Throughout this document, values are a machine-learned model's estimates of what the named functional would produce, not calculations or measurements. Some random noise has been added.

This section concerns interstitial copper next to interstitial tungsten (Cuᵢ–Wᵢ) in C-type scandium(III) oxide, whose binding energy (positive if they attract) (between neutral defects) in ML-estimated DFT-HSE06 is about 0.4 eV.
Within the ML-estimated DFT-HSE06 approximation, the binding energy (positive if they attract) (between neutral defects) for Sc on Al's site next to interstitial Cr in theta-Al2O3 (C2/m) takes the value 0.6 eV.
The table lists the ML-estimated DFT-HSE06 binding energy of the complex (positive = bound) for neutral pair from neutral constituents for Y on Al's site next to interstitial Pt in rhombohedral LaAlO3 (R-3c) as about 1.11 eV.
For the binding energy E_b (isolated defects minus complex) for neutral defects for a Cl_S-Ti_i pair in zinc-blende ZnS, the ML-estimated DFT-HSE06 value is 0.53 eV.
Note that the ML-estimated DFT-HSE06 binding energy (positive if they attract) (between neutral defects) for a Li interstitial defect paired with a F dopant on a C site in 3C-silicon carbide (F-43m, No. 216) is about 1.3 eV.
For a boron–scandium defect pair (Bᵢ–Scᵢ) in tetragonal SnO, we find the ML-estimated DFT-HSE06 binding energy (positive if they attract) (between neutral defects) to be 0.4 eV.
Question: For Ni on Si's site next to Zr on Hf's site in HfSiO4 (I41/amd), what is the E_b (neutral pair from neutral constituents, energy cost of separating the pair) in ML-estimated DFT-HSE06? Answer: 0.4 eV.
